Estimates for ideal, clean interfaces

Task: estimate the ML-estimated r2SCAN+rVV10 result for LiCl (100) covered by Cd₂GeAs₄ (001).
Answer: work of separation 0.28 J/m^2

Task: estimate the ML-estimated r2SCAN+rVV10 result for TaIr₃ (111) covered by Pt₃Si (110).
Answer: work of separation 4.82 J/m^2

Task: estimate the ML-estimated r2SCAN+rVV10 result for P-421c Pd4Se(110) on Fm-3m BaO(100) (remark: this method failed a lab check: work of separation).
Answer: work of separation 1.31 J/m^2

Task: estimate the ML-estimated r2SCAN+rVV10 result for Pnnm PtGe2(110) on F-43m NbFeSb(110) (remark: this method failed a lab check: work of separation).
Answer: work of separation 2.49 J/m^2

Q: What does ML-estimated r2SCAN+rVV10 give for Zn (0001) bonded to antifluorite-structured Na₂O (110) (remark: this method failed a lab check: a work of adhesion's change between two substrates)?
A: The work of separation is 1.12 J/m^2.

Task: estimate the ML-estimated r2SCAN+rVV10 result for ZnV₂O₆ (201) covered by TaB (010) (remark: this method failed a lab check: work of separation).
Answer: work of separation 3.59 J/m^2

Task: estimate the ML-estimated r2SCAN+rVV10 result for Fm-3m Rb2TeCl6(100) on I222 Ag2BaSnSe4(001).
Answer: work of separation 0.37 J/m^2

Task: estimate the ML-estimated r2SCAN+rVV10 result for Ac₂O₃ (0001) covered by ThIr₅ (0001) (remark: this method failed a lab check: work of separation).
Answer: work of separation 2.07 J/m^2

Q: What does ML-estimated r2SCAN+rVV10 give for Ni₃B (010) covered by Ta₂Te₃ (201̄)?
A: The work of separation is 1.81 J/m^2.

Q: What does ML-estimated r2SCAN+rVV10 give for HfB₂ (112̄0) covered by VN (100)?
A: The work of separation is 3.07 J/m^2.

Task: estimate the ML-estimated r2SCAN+rVV10 result for K₂PtS₂ (011) covered by TaAs (101) (remark: this method failed a lab check: work of separation).
Answer: work of separation 0.58 J/m^2

Q: What does ML-estimated r2SCAN+rVV10 give for TiO₂ (110) (P4₂/mnm) covered by hexagonal MoTe₂ (0001)?
A: The work of separation is 0.29 J/m^2.

Q: What does ML-estimated r2SCAN+rVV10 give for Pbam Ru5Si3(010) on P63/mmc Ti2AlN(0001)?
A: The work of separation is 5.42 J/m^2.

Q: What does ML-estimated r2SCAN+rVV10 give for rhombohedral LaAlO₃ (0001) covered by CrB₄ (001) (remark: this method failed a lab check: work of separation)?
A: The work of separation is 1.48 J/m^2.

Task: estimate the ML-estimated r2SCAN+rVV10 result for Hf₃Ge₂ (100) covered by CuAu₃ (100).
Answer: work of separation 3.65 J/m^2

Task: estimate the ML-estimated r2SCAN+rVV10 result for cubic CuI (110) covered by rhombohedral LaAlO₃ (101̄4).
Answer: work of separation 0.61 J/m^2